{"formula": "Ru3Be gate on amorphous ZrO2, with 4.5 O/nm² at the interface", "xc": "ML-DFT-r2SCAN", "remark": "a learned potential made the glass", "unrelaxed W_sep [J/m^2]": 2.85}
{"formula": "crystalline Mo3ScN4 gate on amorphous Al2O3", "xc": "ML-DFT-r2SCAN", "remark": "a learned potential made the glass", "unrelaxed W_sep [J/m^2]": 1.53}
{"formula": "Mo3Re gate on amorphous SiO2", "xc": "ML-DFT-r2SCAN", "remark": "a learned potential made the glass", "unrelaxed W_sep [J/m^2]": 1.82}
{"formula": "Zr3Pd gate on amorphous SiO2", "xc": "ML-DFT-r2SCAN", "remark": "a learned potential made the glass", "unrelaxed W_sep [J/m^2]": 2.71}
{"formula": "crystalline W3Os gate on amorphous Al2O3", "xc": "ML-DFT-r2SCAN", "remark": "a learned potential made the glass", "unrelaxed W_sep [J/m^2]": 2.48}
{"formula": "Co3Ru gate on amorphous ZrO2", "xc": "ML-DFT-r2SCAN", "remark": "a learned potential made the glass", "unrelaxed W_sep [J/m^2]": 2.03}
{"formula": "HfSr gate on amorphous ZrO2", "xc": "ML-DFT-r2SCAN", "remark": "a learned potential made the glass", "unrelaxed W_sep [J/m^2]": 3.11}
{"formula": "BeZr gate on amorphous HfO2", "xc": "ML-DFT-r2SCAN", "remark": "a learned potential made the glass", "unrelaxed W_sep [J/m^2]": 3.64}
{"formula": "Co3Ta on amorphous HfO2", "xc": "ML-DFT-r2SCAN", "remark": "a learned potential made the glass", "unrelaxed W_sep [J/m^2]": 2.73}
{"formula": "crystalline Ta3Ni gate on amorphous Al2O3, with 7 O/nm² at the interface", "xc": "ML-DFT-r2SCAN", "remark": "a learned potential made the glass", "unrelaxed W_sep [J/m^2]": 2.12}
{"formula": "Cd3Os on amorphous Al2O3", "xc": "ML-DFT-r2SCAN", "remark": "a learned potential made the glass", "unrelaxed W_sep [J/m^2]": 0.60}
{"formula": "Nb3Y gate on amorphous SiO2", "xc": "ML-DFT-r2SCAN", "remark": "a learned potential made the glass", "unrelaxed W_sep [J/m^2]": 2.71}
{"formula": "Ru3Hf on amorphous HfO2", "xc": "ML-DFT-r2SCAN", "remark": "a learned potential made the glass", "unrelaxed W_sep [J/m^2]": 2.91}
{"formula": "crystalline AlV gate on amorphous HfSiO4, with 4.5 O/nm² at the interface", "xc": "ML-DFT-r2SCAN", "remark": "a learned potential made the glass", "unrelaxed W_sep [J/m^2]": 1.40}
{"formula": "MgSi gate on amorphous ZrO2", "xc": "ML-DFT-r2SCAN", "remark": "a learned potential made the glass", "unrelaxed W_sep [J/m^2]": 2.38}
{"formula": "largely disordered IrSr on amorphous HfO2 with 4.5 O/nm² between them", "xc": "ML-DFT-r2SCAN", "remark": "a learned potential made the glass", "unrelaxed W_sep [J/m^2]": 3.09}
{"formula": "Pd3Be gate on amorphous Al2O3, with 7 O/nm² at the interface", "xc": "ML-DFT-r2SCAN", "remark": "a learned potential made the glass", "unrelaxed W_sep [J/m^2]": 2.75}
{"formula": "MnRu gate on amorphous HfO2", "xc": "ML-DFT-r2SCAN", "remark": "a learned potential made the glass", "unrelaxed W_sep [J/m^2]": 2.15}
{"formula": "W3V gate on amorphous ZrO2", "xc": "ML-DFT-r2SCAN", "remark": "a learned potential made the glass", "unrelaxed W_sep [J/m^2]": 3.32}
{"formula": "crystalline Mg3ZrC4 gate on amorphous HfO2, with 7 O/nm² at the interface", "xc": "ML-DFT-r2SCAN", "remark": "a learned potential made the glass", "unrelaxed W_sep [J/m^2]": 3.11}
{"formula": "crystalline Al gate on amorphous ZrO2, with 7 O/nm² at the interface", "xc": "ML-DFT-r2SCAN", "remark": "a learned potential made the glass", "unrelaxed W_sep [J/m^2]": 3.57}
{"formula": "crystalline Ti3AlN4 gate on amorphous ZrO2", "xc": "ML-DFT-r2SCAN", "remark": "a learned potential made the glass", "unrelaxed W_sep [J/m^2]": 2.24}
{"formula": "crystalline HfMo gate on amorphous HfO2", "xc": "ML-DFT-r2SCAN", "remark": "a learned potential made the glass", "unrelaxed W_sep [J/m^2]": 3.69}
{"formula": "PtSi gate on amorphous Al2O3", "xc": "ML-DFT-r2SCAN", "remark": "a learned potential made the glass", "unrelaxed W_sep [J/m^2]": 1.50}
{"formula": "WSi on amorphous HfSiO4", "xc": "ML-DFT-r2SCAN", "remark": "a learned potential made the glass", "unrelaxed W_sep [J/m^2]": 0.78}
{"formula": "TiSi gate on amorphous HfO2", "xc": "ML-DFT-r2SCAN", "remark": "a learned potential made the glass", "unrelaxed W_sep [J/m^2]": 2.34}
{"formula": "BiRu gate on amorphous Al2O3, with 4.5 O/nm² at the interface", "xc": "ML-DFT-r2SCAN", "remark": "a learned potential made the glass", "unrelaxed W_sep [J/m^2]": 1.49}
{"formula": "largely disordered BaMo gate on amorphous Al2O3", "xc": "ML-DFT-r2SCAN", "remark": "a learned potential made the glass", "unrelaxed W_sep [J/m^2]": 2.65}
{"formula": "crystalline HfW gate on amorphous Al2O3", "xc": "ML-DFT-r2SCAN", "remark": "a learned potential made the glass", "unrelaxed W_sep [J/m^2]": 3.88}
{"formula": "Mn3Zr gate on amorphous Al2O3", "xc": "ML-DFT-r2SCAN", "remark": "a learned potential made the glass", "unrelaxed W_sep [J/m^2]": 2.91}
{"formula": "largely disordered HfNi gate on amorphous Al2O3, with 7 O/nm² at the interface", "xc": "ML-DFT-r2SCAN", "remark": "a learned potential made the glass", "unrelaxed W_sep [J/m^2]": 3.50}
{"formula": "largely disordered Mg3Ir gate on amorphous HfO2, with 4.5 O/nm² at the interface", "xc": "ML-DFT-r2SCAN", "remark": "a learned potential made the glass", "unrelaxed W_sep [J/m^2]": 3.75}